Estimates for ideal, clean interfaces

At the estimated r2SCAN+rVV10 level, the Hf$_{5}$Ge$_{3}$(10$\bar{1}$0) [P6$_{3}$/mcm]/Th(100) [Fm$\bar{3}$m] interface shows an interfacial work of separation of 2.9 J/m^2.

At the estimated r2SCAN+rVV10 level, the AuSn(10$\bar{1}$0) [P6$_{3}$/mmc]/PbS(111) [Fm$\bar{3}$m] interface (remark: this method failed a lab check: work of separation) shows an interfacial work of separation of 0.5 J/m^2.

At the estimated r2SCAN+rVV10 level, the Ni(100) [Fm$\bar{3}$m]/VS$_{4}$(010) [C2/c] interface (remark: this method failed a lab check: work of separation) shows an interfacial work of separation of 2.3 J/m^2.

According to estimated r2SCAN+rVV10, I4/mmm Sr2TiO4(001) on P4mm BaTiO3(110) has an interfacial work of separation of 0.8 J/m^2.